| crystal | functional | remark | W_sep (unrelaxed) [J m-2] |
|---|---|---|---|
| Re3Ru gate electrode on Al2O3 | ML-r²SCAN | a learned potential made the glass | 1.93 |
| Fe3La gate electrode on SiO2 | ML-r²SCAN | a learned potential made the glass | 2.03 |
| HfRu gate electrode on ZrO2 | ML-r²SCAN | a learned potential made the glass | 3.68 |
| crystalline Nb3ZrN4 gate electrode on HfSiO4 | ML-r²SCAN | a learned potential made the glass | 0.98 |
| crystalline TiTaC2 gate electrode on ZrO2 | ML-r²SCAN | a learned potential made the glass | 1.83 |
| Sb3Ru on amorphous SiO2 | ML-r²SCAN | a learned potential made the glass | 0.04 |
| Cu3Rh on amorphous Al2O3 | ML-r²SCAN | a learned potential made the glass | 1.24 |
| RuCa gate electrode on Al2O3 | ML-r²SCAN | a learned potential made the glass | 2.16 |
| Mn3Al gate electrode on ZrO2 | ML-r²SCAN | a learned potential made the glass | 2.34 |
| RuY gate electrode on Al2O3 | ML-r²SCAN | a learned potential made the glass | 2.77 |
| crystalline Nb3YN4 gate electrode on Al2O3, with 4.5 interfacial O atoms per nm² | ML-r²SCAN | a learned potential made the glass | 4.03 |
| crystalline ReZr gate electrode on ZrO2, with 4.5 interfacial O atoms per nm² | ML-r²SCAN | a learned potential made the glass | 4.20 |
| LuV gate electrode on ZrO2, with 7 interfacial O atoms per nm² | ML-r²SCAN | a learned potential made the glass | 3.89 |
| crystalline NbHfN2 gate electrode on ZrO2 | ML-r²SCAN | a learned potential made the glass | 2.21 |
| largely disordered HfPt gate electrode on HfO2 | ML-r²SCAN | a learned potential made the glass | 4.10 |
| NiSi gate electrode on HfO2, with 4.5 interfacial O atoms per nm² | ML-r²SCAN | a learned potential made the glass | 3.33 |
| Rh3Al gate electrode on Al2O3, with 4.5 interfacial O atoms per nm² | ML-r²SCAN | a learned potential made the glass | 2.59 |
| crystalline SrC gate electrode on Al2O3 | ML-r²SCAN | a learned potential made the glass | 2.38 |
| crystalline OsRu on amorphous ZrO2 with 2 O/nm² between them | ML-r²SCAN | a learned potential made the glass | 1.87 |
| largely disordered Y3Mo gate electrode on HfSiO4, with 2 interfacial O atoms per nm² | ML-r²SCAN | a learned potential made the glass | 3.34 |
| WSi3 gate electrode on Al2O3 | ML-r²SCAN | a learned potential made the glass | 1.31 |
| PdSc on amorphous ZrO2 | ML-r²SCAN | a learned potential made the glass | 3.52 |
| AuGa gate electrode on Al2O3 | ML-r²SCAN | a learned potential made the glass | 0.84 |
| CaSc gate electrode on SiO2 | ML-r²SCAN | a learned potential made the glass | 3.22 |
| crystalline CdW on amorphous HfO2 | ML-r²SCAN | a learned potential made the glass | 1.82 |
| ZrMn gate electrode on HfO2 | ML-r²SCAN | a learned potential made the glass | 3.40 |
| crystalline Nb3Ir gate electrode on Al2O3 | ML-r²SCAN | a learned potential made the glass | 3.01 |
| crystalline CuZn gate electrode on SiO2 | ML-r²SCAN | a learned potential made the glass | 0.14 |
| MnPt gate electrode on HfSiO4 | ML-r²SCAN | a learned potential made the glass | 1.18 |
| Mo3Sc gate electrode on HfSiO4, with 4.5 interfacial O atoms per nm² | ML-r²SCAN | a learned potential made the glass | 2.32 |
| crystalline Ni3Al on amorphous SiO2 | ML-r²SCAN | a learned potential made the glass | 0.70 |
| In3Bi gate electrode on Al2O3 | ML-r²SCAN | a learned potential made the glass | 0.38 |